AlTaO4 in Cmmm / ML-DFT (r2SCAN) / absolute infrared intensity of the most intense band: 2224 km/mol
BS2F3 in C2/c / ML-r2SCAN+rVV10 and r2SCAN / absolute infrared intensity of the most intense band: 890 km/mol